{"compound": "cubic columbium", "space_group": "Im-3m", "system": "yttrium dissolved at low concentration", "method": "ML-r2SCAN", "heat of solution from its element [eV]": 1.49}
{"compound": "tetragonal Ca2Cr5InSi2", "space_group": "P4/mbm", "method": "ML-r2SCAN", "estimated band gap [eV]": 0.00}